Machine-learning estimates, not calculations

| compound | functional | remark | interface separation energy [J/m^2] |
|---|---|---|---|
| Pt3Ge2 (100)/PbF2 (111) interface | estimated r2SCAN+rVV10 | this method failed a lab check: work of separation | 0.72 |